About these data: all values are estimated by a machine-learned model of the named method and are neither calculated nor measured. Some random noise has been added.

The ML-predicted r2SCAN meta-GGA result for the dopant segregation energy (best interface site relative to the semiconductor interior, negative if the interface is preferred) of the C interstitial where Ta₀.₇Ga₀.₃O₂.₂ meets silicon(100) (remark: an idealized interface; a learned potential made the glass) is -2.7 eV.
The ML-predicted r2SCAN meta-GGA number for the bulk-to-interface segregation energy of Zn at an interstitial site at the silicon(111) face beneath a layer of LaOs₂ (remark: an idealized interface) is -2.2 eV.
For a system consisting of an interface between lutetium oxide and germanium(100) containing interstitial Li (remark: an idealized interface; a learned potential made the glass), the ML-predicted r2SCAN meta-GGA dopant segregation energy is about -1.7 eV.
For the segregation energy (best interface site versus semiconductor bulk, negative values favour pile-up) for a single Hf interstitial at the buried interface of ruthenium dioxide-covered silicon(110) (remark: an idealized interface), the ML-predicted r2SCAN meta-GGA value is -4.0 eV.
